# ML estimates for materials that may not exist (not calculations)

Crystal & Symmetry & System & Functional & Result \\
\hline
rhombohedral Sr4ZrO6 (11-20) & #167 & from the bulk band edges & ML-DFT (r2SCAN) & EA -0.09 eV \\
orthorhombic Fe2ScO2(BO3) & #55 & - & ML-r2SCAN+U shifted to the HSE06 gap & n (E ∥ c, λ = 589 nm) 2.00 \\